Predictions of a model fitted to DFT for materials that may not exist (not simulated directly).

Calculations on a neutral Fe vacancy in MnFe4 (I4/m) (Fe-rich) with ML-r²SCAN yield an E_f of 1.75 eV.
Calculations on a neutral vacant oxygen site in O13RbSe2Y3Zr2 (P1) (O-rich) with ML-r²SCAN yield an E_f of 2.98 eV.
With ML-r2SCAN+U, we obtain for a neutral O vacancy in CoSnNbO6 (P-31c) (O-rich) an E_f of 3.81 eV.
With ML-r²SCAN, we obtain for a neutral vacant sulfur site in AsSSc (Cmcm) (S-rich) an E_f of 3.34 eV.